About these data: all values are estimated by a machine-learned model of the named method and are neither calculated nor measured. Some random noise has been added.

As for diamond-cubic Ge (Fd-3m) containing an extra C atom between lattice sites attached to a vacancy decorated with one Mg on adjacent substitutional sites, the incremental binding energy (separate cluster and interstitial minus the combined complex, all neutral) with ML-HSE06 comes out at 3.9 eV.
The value we adopt for the ML-HSE06 pairing energy (positive = bound) for neutral defects of substitutional iron neighboring the hafnium interstitial (Fe_Ge–Hf_i) in diamond-cubic Ge (Fd-3m, #227) is 2.3 eV.
The ML-HSE06 number for the binding energy (positive if they attract) (between neutral defects) of Au on Ge's site next to Hf on Ge's site in zinc-blende SiGe (F-43m, an ordered alloy) is 0.5 eV.
For reference, the ML-HSE06 stepwise interstitial binding energy for the Se2V cluster in Si-I after capturing the Zn interstitial (remark: all defects neutral) is about 3.8 eV.
Note that the ML-HSE06 complex binding energy (neutral defects, positive means attraction) for the (O(Si)–N(i)) defect complex in diamond cubic elemental silicon is about 2.31 eV.
When the Mo_{Ge}-Pt_{Ge} complex in diamond-cubic Ge (Fd-3m) is treated with ML-HSE06, the binding energy (energy cost of separating the pair) for neutral pair from neutral constituents is 0.6 eV.
Density functional theory with ML-HSE06 puts the interstitial detachment energy (cost of moving the added interstitial far from the cluster, all species neutral) for a dopant-vacancy complex of composition Zn4V in diamond cubic Si (Fd-3m) with the Li interstitial attached at 1.1 eV.
Based on ML-HSE06, the incremental interstitial binding energy for a vacancy whose nearest neighbours include one Al in diamond cubic Si with one Sc atom in an interstitial position attached (remark: all defects neutral) is estimated at 2.5 eV.
The ML-HSE06 value of the incremental binding energy (separate cluster and interstitial minus the combined complex, all neutral) for an extra Fe atom between lattice sites added to the Ge3V complex in Si (silicon) is 3.4 eV.
For a substitutional vanadium dopant paired with a substitutional Sb dopant in diamond cubic Si, the complex binding energy for neutral defects (energy released on pairing) expected from ML-HSE06 is 1.23 eV.
